Machine-learning estimates for real and hypothetical materials.

We ran ML-r²SCAN on BiZnTiLuO6(0001) surface (#146) and found that its surface energy is 0.87 J/m². When NaGe2NbN4 (#11) is calculated with ML-r²SCAN, the shear modulus is 72 GPa.